formula & space group & case & method & remark & result \\
\hline
Hf–Al–Ti–O glass (13.4 at.% Hf, 12 at.% Al, 9.9 at.% Ti and 64.7 at.% O) & - & - & ML-r²SCAN+rVV10 & a learned potential made the glass & energy of formation from the elements -3.5 eV/atom \\
HfSi contact on AlN (10-10) & - & - & ML-r2SCAN & - & specific interface energy γ_i 2.3 J/m^2 \\
Si–P–Ba–Ca–O glass (23.3 at.% Si, 4.9 at.% P, 4.5 at.% Ba, 2.1 at.% Ca and 65.3 at.% O) & - & - & ML-r²SCAN with HSE06's shift & a learned potential made the glass; this method failed a lab check & predicted optical gap E_opt from Tauc extrapolation 6.8 eV \\
ScNb2Ga2 & P4/mbm & - & ML-r2SCAN & - & plasma frequency 3.2 eV \\
La-doped hcp-Co at 450 K & - & - & ML-r2SCAN & - & grain boundary segregation free energy -1.8 eV \\
Fe7Sc(PO4)8 & P1 & - & ML-r²SCAN+U+rVV10 & - & hole effective mass 14 mₑ \\
BaTe (100) [Fm-3m]/BN (0001) [P63/mmc] heterojunction & - & - & ML-r²SCAN+rVV10 with HSE06 band edges & - & band offset VBM(BaTe) − VBM(BN) 2.4 eV \\
HfCr5C4 & C2/m & (310)-oriented surface & ML-BEEF-vdW, on RPBE's structures & - & BEEF-vdW-computed energy of adsorption for CO -2.0 eV \\
Rb3Sr2NbZn2S8 & I4/mmm & - & ML-r2SCAN & - & r2SCAN high-frequency relative permittivity 4.9 \\
TaFeC & P3 & - & ML-PBEsol & - & modulus of elasticity in shear 136 GPa \\
CaPd & Cmcm & (001) surface & an ML model of the study of adsorption in HSE06 (starting from r²SCAN's structures) & - & ΔE_ads(H2O) at the HSE06 level -0.7 eV \\
amorphous Cu55Na45 oxynitride with 94% N & - & - & ML-r²SCAN+rVV10 & a learned potential made the glass & density 4.0 g/cm^3 \\